Estimates for ideal, clean interfaces

When SnSe (100) (Pnma) on top of LaCuOSe (101) is calculated with ML-r²SCAN+rVV10, the work of interfacial separation is 0.68 J/m2.
When Fm-3m Th(100) on F-43m HfPdSn(100) is calculated with ML-r²SCAN+rVV10 (remark: this method failed a lab check: work of separation), the work of interfacial separation is 2.57 J/m2.
When Ti$_{2}$AlC (0001) on top of AgBr (111) is calculated with ML-r²SCAN+rVV10 (remark: this method failed a lab check: work of separation), the work of interfacial separation is 2.74 J/m2.
When Im-3m Na(100) on P63/mmc Ta4AlC3(0001) is calculated with ML-r²SCAN+rVV10, the work of interfacial separation is 1.34 J/m2.
When SrMg (111) on top of RuAl (110) is calculated with ML-r²SCAN+rVV10, the work of interfacial separation is 2.4 J/m2.
We ran ML-r²SCAN+rVV10 on ZnSe$_{2}$ (100) on top of NaF (100) and found that its work of interfacial separation is 0.26 J/m2.
When Ibam V6Si5(110) on Cmcm ZrSi2(001) is calculated with ML-r²SCAN+rVV10, the work of interfacial separation is 2.8 J/m2.
When Nb (110) on top of FePt (100) is calculated with ML-r²SCAN+rVV10, the work of interfacial separation is 5.25 J/m2.
When R-3m KPrS2(0001) on P-3m1 CaMg2Sb2(0001) is calculated with ML-r²SCAN+rVV10, the work of interfacial separation is 0.31 J/m2.
We ran ML-r²SCAN+rVV10 on Pm-3m Sc3InN(100) on Cmcm CsCuO(100) (remark: this method failed a lab check: work of separation) and found that its work of interfacial separation is 1.41 J/m2.
When Pm-3m ZrRu(110) on Pnma PtGe(011) is calculated with ML-r²SCAN+rVV10, the work of interfacial separation is 3.17 J/m2.
When Pnma Ni2Si(001) on Cmcm NiB(110) is calculated with ML-r²SCAN+rVV10, the work of interfacial separation is 3.63 J/m2.
When Pm-3m LuPd(110) on P63/mcm Zr5Si3(10-10) is calculated with ML-r²SCAN+rVV10, the work of interfacial separation is 2.86 J/m2.
We ran ML-r²SCAN+rVV10 on Zn(0001) on Sn-ended Ti2SnC(0001) (211 MAX structure) (remark: this method has passed no lab check, and failed one on pairs that react) and found that its work of separation (WoS) is 1.13 J/m2.
When PdTe$_{2}$ (0001) on top of MgCl$_{2}$ (0001) is calculated with ML-r²SCAN+rVV10 (remark: this method failed a lab check: work of separation), the work of interfacial separation is 0.17 J/m2.
We ran ML-r²SCAN+rVV10 on LiGa (111) on top of NbGa$_{3}$ (112) and found that its work of interfacial separation is 1.48 J/m2.
When Pt$_{3}$Te$_{4}$ (0001) on top of TlBiS$_{2}$ (0001) is calculated with ML-r²SCAN+rVV10 (remark: this method failed a lab check: work of separation), the work of interfacial separation is 0.34 J/m2.
When La (111)/Al-ended V$_{2}$AlC (0001) (211 MAX type) is calculated with ML-r²SCAN+rVV10 (remark: this method has passed no lab check, and failed one on pairs that react), the work of separation (WoS) is 2.36 J/m2.
We ran ML-r²SCAN+rVV10 on TlInS$_{2}$ (0001) on top of InSe (0001) (P6$_{3}$/mmc) and found that its work of interfacial separation is 0.22 J/m2.
When CoAl (110) on top of TlBiS$_{2}$ (0001) is calculated with ML-r²SCAN+rVV10 (remark: this method failed a lab check: work of separation), the work of interfacial separation is 0.78 J/m2.
When LaRh (010) on top of SnTe (100) is calculated with ML-r²SCAN+rVV10 (remark: this method failed a lab check: work of separation), the work of interfacial separation is 1.58 J/m2.
We ran ML-r²SCAN+rVV10 on ScS (100) on top of ZrS (001) and found that its work of interfacial separation is 0.99 J/m2.
We ran ML-r²SCAN+rVV10 on P4/mbm Nb3B2(110) on Cmcm InI(001) (remark: this method failed a lab check: work of separation) and found that its work of interfacial separation is 1.94 J/m2.
We ran ML-r²SCAN+rVV10 on I4/mmm TiAl3(101) on P6322 Ni3N(0001) and found that its work of interfacial separation is 4.33 J/m2.